Estimates, from a fitted model

For each compound: ML-estimated formation enthalpy per atom [eV atom⁻¹]; ML-estimated bulk modulus [GPa]; ML-estimated volume per atom [Å³]; ML-estimated highest optical phonon frequency [cm⁻¹]; ML-estimated melting point [K]
NaAs3: -0.19 19 26.3 296 690
SeTi3: -0.71 130 16.47 333 1800
ClHNiO: -1.1 42 12.45 2219 960
Li2S4W: -0.9 15 23.1 533 830
Sr2HfO4: -3.5 130 14.94 681 2600
FeSb2Se4: -0.30 32 24.8 247 880
Mg2Ga3: -0.15 57 19.02 264 710
Al23Nd4Ni6: -0.52 100 17.07 363 1400
CoPt2Zn: -0.35 210 13.81 219 1500
AlH4Rb: -0.29 10 17.65 1845 500
IrNa4S4: -1.0 27 21.4 396 950
Ba3Bi6O13Sr: -1.9 41 18.46 642 1200
AlBr4NO2: -0.9 9 27.6 1465 380
Cr0.94Mn0.06N0.97 (Fm-3m): -0.72 260 8.71 549 2200
Ag2F11PdSbSr: -2.3 48 15.11 589 810
NaGaH2C3O7: -1.5 35 11.23 2615 710
Ba2.4Sr1.6As2.6: -1.2 31 35.6 152 1600
Mn3Sb2 (#166): -0.16 44 19.70 211 1200
Pd3W: -0.07 230 14.56 229 1800
Ce2O8PdSr2: -2.9 120 14.21 656 1900
GeNi2Ti: -0.57 170 12.60 246 1700
Br8CaEr2: -2.2 18 33.2 231 950
BeO4Se: -1.5 34 12.44 983 910